Output of a DFT surrogate for possibly hypothetical materials:

With ML-r2SCAN meta-GGA, we obtain for Si0.43Ta0.31Al0.26O2.025 glass (remark: a learned potential made the glass) a static relative permittivity ε_r of 7.27.

With ML-r²SCAN+rVV10, we obtain for the PdBi2/monolayer PdS2 contact an unrelaxed work of separation W_sep of 0.39 J/m2.

Calculations on orthorhombic LiVO(PO4) with ML-r²SCAN+U and HSE06 yield a high-frequency dielectric constant ε_∞ of 3.33.

Calculations on interstitial Th in SiC (P63mc) with an ML model of the study of a defect (r²SCAN, against HSE06's band edges) (remark: further charges may be stable) yield an energy of formation of the defect with the Fermi energy at the gap centre, in the growth limit that favours it of 8.67 eV.

Calculations on cubic SmY (Pm-3m, no. 221) with ML-r2SCAN meta-GGA (remark: without LO-TO splitting) yield a maximum zone-center phonon frequency (no LO-TO splitting) of 109 cm⁻¹.

Calculations on monoclinic Y6MnSe2S3 (C2/m, no. 12) with ML-r2SCAN meta-GGA yield a formation energy from the elements of -1.82 eV atom⁻¹.

Calculations on GaAs0.9375Sb0.0625/GaAs on GaP(110) with ML-HSE06 with spin–orbit coupling (remark: this method failed a lab check) yield a hole barrier from GaAs0.9375Sb0.0625 into GaAs of 0.15 eV.

Calculations on orthorhombic CsRb12LuBeAl6S18 (Cmcm, no. 63) with ML-r²SCAN+rVV10 yield a formation energy from the elements of -1.56 eV atom⁻¹.